# ML estimates for known or invented materials

We ran ML-r2SCAN+rVV10 on double-layer RhI2 (remark: this method failed a lab check) and found that its work of adhesion is 0.273 J/m².

We ran ML-r2SCAN on trigonal magnesium platinum tungsten oxide (MgPtWO6) (P312, trigonal) and found that its effective hole mass is 2.60 m0.